# Predictions of a model fitted to DFT for materials that may not exist

Calculations on amorphous Ti54Si30Zr16 oxide with ML-r2SCAN+rVV10 (remark: a learned potential made the glass) yield a formation energy per atom (E_form) of -3.2 eV per atom.
With ML-r2SCAN+rVV10, we obtain for Hf7H6FNS [P-1] an estimated energy gap of 0.0 eV.